Machine-learning estimates for real and hypothetical materials (not simulated directly).

We ran ML-r2SCAN on tetragonal MgPt2Br in P4/mmm and found that its highest plasma frequency is 5.66 eV.
When In4GaAs4 in P2/m is calculated with ML-r2SCAN, the highest plasma frequency is 3.85 eV.